ML-r²SCAN+rVV10 gives Sn20H30N2O6Fe2 (space group P-1) a hole eff. mass of 5 m₀.

ML-r²SCAN with HSE06 band edges gives a Cl dopant on an O site in Y3O4Br (space group Cmcm) (remark: further charges may be stable) a (+/0) thermodynamic transition level above the valence band edge of 5.0 eV.

ML-r2SCAN predicts that a (0 1 1) slab of CuMgAlTe3 (copper magnesium aluminum telluride) (space group C222) has a surface energy γ of 0.4 J m⁻².

ML-r²SCAN+rVV10 gives the palladium ditelluride/monolayer bismuth oxybromide junction an unrelaxed interfacial cleavage energy of 0.2 J m⁻².

ML-r²SCAN+rVV10 predicts that SiC glass (atomic ratio Si:C = 68:32, 2.454 g/cc) (remark: a learned potential made the glass) has an elastic modulus (E) of 164 GPa.

ML-r2SCAN gives glassy Co–La–Ti (54 at.% Co, 31 at.% La and 15 at.% Ti) (remark: a learned potential made the glass) an energy of formation of 0.0 eV atom⁻¹.

ML-HSE06 gives a (1 0 3) slab of Ba3Sc2O6 (barium scandium oxide) (space group I4/mmm) (from the bulk band edges) a VBM depth below vacuum of 3.9 eV.

ML-HSE06 gives an Al self-interstitial in Ba15Al10Sb8P12 (space group C2/c) (remark: further charges may be stable) a (0/-) thermodynamic transition level above the valence band edge of 1.4 eV.